- tetragonal YTiNi (#129): ML-r²SCAN hydrostatic bulk modulus 93 GPa
- rhombohedral Nb$_{3}$VSe$_{6}$ (#166): ML-r²SCAN hydrostatic bulk modulus 72 GPa
- tetragonal Sc$_{2}$MgCoS (#123): ML-r²SCAN hydrostatic bulk modulus 82 GPa
- Ir3AlBi2 (Pm, No. 6): ML-r²SCAN hydrostatic bulk modulus 114 GPa
- MnGa(PO4)2 (P-1): ML-r2SCAN+U hydrostatic bulk modulus 77 GPa
- orthorhombic Li$_{4}$Hf$_{2}$MgSc$_{12}$Ag$_{3}$Ru$_{2}$ (#25): ML-r²SCAN hydrostatic bulk modulus 66 GPa
- monoclinic La$_{4}$RuCu$_{2}$ (#12): ML-r²SCAN hydrostatic bulk modulus 37 GPa
- monoclinic SrCu$_{2}$(TeO$_{3}$)$_{2}$Br$_{2}$ (#4): ML-r²SCAN hydrostatic bulk modulus 40 GPa
- cubic Hf$_{2}$Mn (#227): ML-r²SCAN hydrostatic bulk modulus 100 GPa
- hexagonal Cs$_{3}$LiAlPt$_{5}$ (#189): ML-r²SCAN hydrostatic bulk modulus 36 GPa
- Ti3Al4Cd2Bi4O20 (P21): ML-r²SCAN hydrostatic bulk modulus 123 GPa
- hexagonal La$_{7}$Pd$_{3}$ (#186): ML-r²SCAN hydrostatic bulk modulus 39 GPa
- Pt3Zn7 (C2/m): ML-r²SCAN hydrostatic bulk modulus 155 GPa
- monoclinic Mg$_{5}$Ta$_{2}$Ga$_{2}$ (#12): ML-r²SCAN hydrostatic bulk modulus 73 GPa
- orthorhombic LaCoC$_{2}$ (#38): ML-r²SCAN hydrostatic bulk modulus 144 GPa
- orthorhombic AgPd$_{4}$Al (#65): ML-r²SCAN hydrostatic bulk modulus 160 GPa
- monoclinic Ag$_{2}$In$_{2}$Te$_{3}$S (#5): ML-r2SCAN+rVV10 hydrostatic bulk modulus 46 GPa
- tetragonal TiTaRh$_{6}$ (#123): ML-r²SCAN hydrostatic bulk modulus 272 GPa
- orthorhombic BaIn$_{5}$As$_{3}$ (#63): ML-r²SCAN hydrostatic bulk modulus 44 GPa
- tetragonal Ca$_{7}$Co$_{8}$N$_{8}$ (#115): ML-r²SCAN hydrostatic bulk modulus 97 GPa
- cubic PH$_{12}$C$_{8}$Br$_{7}$O (#216): ML-r2SCAN+rVV10 hydrostatic bulk modulus 14 GPa
- Ag2AuGeSi4 (I-42m): ML-r2SCAN+rVV10 hydrostatic bulk modulus 88 GPa
- orthorhombic Sr$_{7}$Ta$_{3}$ReO$_{18}$ (#50): ML-r²SCAN hydrostatic bulk modulus 110 GPa
- tetragonal Sc$_{4}$SnC$_{2}$Ge (#139): ML-r²SCAN hydrostatic bulk modulus 108 GPa
- tetragonal Tc$_{14}$MoPt (#123): ML-r²SCAN hydrostatic bulk modulus 307 GPa
- orthorhombic Zr$_{7}$Ni$_{4}$Sb$_{3}$Pd (#47): ML-r²SCAN hydrostatic bulk modulus 133 GPa
- Ra4Zr4O11 (I212121): ML-r²SCAN hydrostatic bulk modulus 135 GPa
- monoclinic TaAl$_{24}$VCu$_{3}$Ru$_{2}$ (#8): ML-r²SCAN hydrostatic bulk modulus 119 GPa
- cubic V$_{2}$SiP$_{4}$ (#227): ML-r2SCAN+U hydrostatic bulk modulus 126 GPa
- rhombohedral Pt$_{6}$Ru (#148): ML-r²SCAN hydrostatic bulk modulus 269 GPa
- cubic Y$_{3}$Tl (#221): ML-r²SCAN hydrostatic bulk modulus 51 GPa
- orthorhombic magnesium tungstate (#36): ML-r²SCAN hydrostatic bulk modulus 115 GPa